Compound & Method & Unrelaxed work of adhesion [J/m^2] \\
\hline
Os(0001)/1L HfSe2 & ML-r2SCAN+rVV10 & 1.22 \\
TaN(100)/1L WSi2N4 & ML-r2SCAN+rVV10 & 0.76 \\
HfN(100)/1L TiS3 & ML-r2SCAN+rVV10 & 3.55 \\
In(001)/1L GaTe & ML-r2SCAN+rVV10 & 0.31 \\
Mg(10-10)/1L SnSe2 & ML-r2SCAN+rVV10 & 5.85 \\
Sn(100)/1L MoTe2 & ML-r2SCAN+rVV10 & 0.42 \\
Ta(110)/1L BiOBr & ML-r2SCAN+rVV10 & 0.65 \\
AuAl2(111)/1L ZrSe2 & ML-r2SCAN+rVV10 & 0.85 \\
Y(0001)/1L Bi2Te3 & ML-r2SCAN+rVV10 & 3.52 \\
Ru(0001)/1L SnS2 & ML-r2SCAN+rVV10 & 6.29 \\
Ag(111)/1L Sb2Te3 & ML-r2SCAN+rVV10 & 0.83 \\
TaSe2/1L SnS2 & ML-r2SCAN+rVV10 & 0.24 \\